Machine-learning estimates for real and hypothetical materials

emplectite CuBiS2 was studied in ML-r²SCAN+rVV10, where its phonon contribution to the Helmholtz free energy (T = 600 K) equals -174 meV per atom. Within ML-r²SCAN+U, strontium tungsten oxide (Sr2W3O8) (I4/mmm) is found to have a phonon contribution to the Helmholtz free energy (T = 600 K) of -59 meV per atom.